Estimates, from a fitted model

Columns: ML-estimated bulk modulus [GPa]; ML-estimated modulus of rigidity [GPa]; ML-estimated melting point [K]; ML-estimated total thermal conductivity [W/(cm K)]; ML-estimated volume per atom [Å^3]
Mg0.5Fe0.5O: 153 78 2100 0.080 9.91
La<sub>2</sub>(WSe<sub>4</sub>)<sub>3</sub>: 33.6 15.9 1200 0.0098 26.4
CaReH<sub>9</sub>: 29.4 20.7 670 0.0255 9.06
K<sub>4</sub>I<sub>2</sub>O: 16.3 8.7 850 0.0083 34.1
Sr2MnNb0.95Ru0.05O6: 150 77 2100 0.0258 12.55
Li<sub>3</sub>N<sub>0.95</sub>As<sub>0.05</sub>: 46.8 35.1 1100 0.056 11.36
TePd<sub>2</sub>: 128 26.7 1200 0.109 17.77
SeS<sub>2</sub> (selenium disulphide): 10.8 7.3 400 0.0219 25.9
Mo<sub>2</sub>O<sub>9</sub>Pr<sub>2</sub> [P2<sub>1</sub>/c, monoclinic]: 93 38.9 1600 0.0220 13.96
InFeSe<sub>3</sub> [P6<sub>3</sub>/mmc, hexagonal]: 37.3 17.3 1100 0.0175 23.3
NaBaCu2F7 [Fd-3m]: 54 25.5 1100 0.0123 13.20
Al<sub>0.34</sub>Ga<sub>0.66</sub>PO<sub>4</sub>: 37.2 29.5 1200 0.0309 12.89
CsYbCl<sub>4</sub>: 18.3 9.6 1000 0.0094 31.3
Mo<sub>5</sub>Pt: 288 103 2100 0.158 15.42
K1.14Na0.86SbAu [Cmcm]: 21.9 10.8 890 0.0084 29.9
SrNaAsO4: 66 35.5 1500 0.0246 14.13
Co<sub>3</sub>N (tricobalt nitride): 207 78 1300 0.067 9.86
Ta<sub>5</sub>Rh: 219 77 2400 0.250 17.25
Nd<sub>2</sub>K<sub>13</sub>: 4.06 1.35 400 0.405 70.3
BaAs: 35.8 18.7 1500 0.0142 35.7
B1.87Mg0.1Ti: 229 224 3100 0.69 9.02
Ce-Bi-Ru compound CeBi₁₂Ru₄: 75 31.0 1000 0.0087 26.1
BaCrSe<sub>2</sub>: 44.2 20.4 1600 0.0120 27.0
F<sub>2</sub>: 4.01 3.52 78 0.0233 15.15
Cs<sub>24</sub>Ge<sub>136</sub>: 51 28.3 810 0.056 24.8
Mn<sub>2.43</sub>Fe<sub>0.47</sub>Ca<sub>0.12</sub>Al<sub>1.98</sub>Si<sub>0.06</sub>Ge<sub>2.94</sub>O<sub>12</sub>: 173 83 1600 0.0335 10.40
TbS<sub>0.99</sub>O<sub>0.01</sub>: 98 51 2600 0.318 20.8
Hf<sub>2</sub>CO: 248 134 3200 0.352 12.08
Eu0.7Tb0.3Pd3B0.32: 136 46.0 1600 0.186 16.67
Ga<sub>3</sub>Ge: 59 30.0 420 0.370 19.66
Eu<sub>0.8</sub>Ce<sub>0.2</sub>Pd<sub>3</sub>B<sub>0.48</sub>: 135 42.7 1500 0.134 16.45
MgSc2SiP4: 80 35.4 1700 0.060 20.2